Estimates for ideal, clean interfaces

With ML-r²SCAN+rVV10, we obtain for a film of ScPt (110) on Nb3Si2 (100) an ideal work of separation (W_sep) of 3.01 J/m^2.
Calculations on a film of NbTe4 (110) on Fe (110) with ML-r²SCAN+rVV10 yield an ideal work of separation (W_sep) of 1.9 J/m^2.
Calculations on Ce(001) on NaF(001) (rock salt structure) with ML-r²SCAN+rVV10 (remark: this method failed a lab check: a work of adhesion's change between two substrates) yield a separation work of 0.51 J/m^2.
With ML-r²SCAN+rVV10, we obtain for a film of KLaTe2 (10-14) on OsSi (100) an ideal work of separation (W_sep) of 1.82 J/m^2.
Calculations on a film of ZrCoBi (110) on GeF2 (011) with ML-r²SCAN+rVV10 yield an ideal work of separation (W_sep) of 1.36 J/m^2.
Calculations on P-6m2 MoP(10-11) on P-3m1 CaMg2N2(0001) with ML-r²SCAN+rVV10 (remark: this method failed a lab check: work of separation) yield an ideal work of separation (W_sep) of 1.96 J/m^2.
With ML-r²SCAN+rVV10, we obtain for a film of MgI2 (0001) on Ta2O5 (100) an ideal work of separation (W_sep) of 0.26 J/m^2.
Calculations on a film of Sr4P2O (001) on MgO (100) with ML-r²SCAN+rVV10 yield an ideal work of separation (W_sep) of 0.5 J/m^2.
With ML-r²SCAN+rVV10, we obtain for I41/amd Sn(110) on R-3m RbErS2(10-14) (remark: this method failed a lab check: work of separation) an ideal work of separation (W_sep) of 0.5 J/m^2.
With ML-r²SCAN+rVV10, we obtain for Pm-3m TlBr(110) on Fm-3m AgBr(110) an ideal work of separation (W_sep) of 0.71 J/m^2.
With ML-r²SCAN+rVV10, we obtain for a film of Ce (001) on matlockite-structured LaOBr (001) (remark: this method failed a lab check: a work of adhesion's change between two substrates) a separation work of 0.74 J/m^2.
With ML-r²SCAN+rVV10, we obtain for a film of CoGa (110) on Bi2O2S (021) (remark: this method failed a lab check: work of separation) an ideal work of separation (W_sep) of 0.85 J/m^2.
Calculations on a film of Nb3Te (110) on CuGaS2 (110) with ML-r²SCAN+rVV10 (remark: this method failed a lab check: work of separation) yield an ideal work of separation (W_sep) of 3.08 J/m^2.
Calculations on a film of Nb3Pt (100) on Cr5B3 (001) with ML-r²SCAN+rVV10 yield an ideal work of separation (W_sep) of 5.85 J/m^2.
With ML-r²SCAN+rVV10, we obtain for Pm-3m CuAu3(110) on Im-3m Mo(111) an ideal work of separation (W_sep) of 4.01 J/m^2.
Calculations on Fm-3m Al(100) on Pnma LaScO3(100) with ML-r²SCAN+rVV10 (remark: this method failed a lab check: work of separation) yield an ideal work of separation (W_sep) of 1.28 J/m^2.
Calculations on a film of Pd (111) on rutile-structured IrO2 (100) with ML-r²SCAN+rVV10 (remark: this method has passed no lab check, and failed one on pairs that react) yield a separation work of 2.36 J/m^2.
With ML-r²SCAN+rVV10, we obtain for P-3m1 CaI2(0001) on P-62m SrP(10-10) an ideal work of separation (W_sep) of 0.29 J/m^2.
Calculations on Pt3Sn(111) on Si-ended Ti3SiC2(0001) (312 MAX structure) with ML-r²SCAN+rVV10 (remark: this method has passed no lab check, and failed one on pairs that react) yield a separation work of 3.66 J/m^2.
With ML-r²SCAN+rVV10, we obtain for a film of FeCo (110) on AgInTe2 (110) (remark: this method failed a lab check: work of separation) an ideal work of separation (W_sep) of 1.61 J/m^2.
With ML-r²SCAN+rVV10, we obtain for a film of Cd (0001) on AlB2-type YSi2 (10-10) an ideal work of separation (W_sep) of 0.97 J/m^2.
With ML-r²SCAN+rVV10, we obtain for Fm-3m TiC(100) on I4/mmm In(110) an ideal work of separation (W_sep) of 1.23 J/m^2.
Calculations on a film of Cu (001) on lithiophosphate-structured Li3PO4 (110) with ML-r²SCAN+rVV10 (remark: this method failed a lab check: a work of adhesion's change between two substrates) yield a separation work of 0.6 J/m^2.
With ML-r²SCAN+rVV10, we obtain for a film of MoP2 (010) on MgGeN2 (100) (remark: this method failed a lab check: work of separation) an ideal work of separation (W_sep) of 2.33 J/m^2.